Neural-network predictions for materials that may not exist:

According to ML-r2SCAN+U+rVV10 shifted to the HSE06 gap, C2H8Co3O10S2 (P21/c) has a refractive index at 589 nm (along c) of 1.69. At the ML-DFT-r2SCAN level, NbNi$_{15}$Sn$_{4}$ (P4/mmm, no. 123) shows a magnetic moment of 0.001 μB/atom.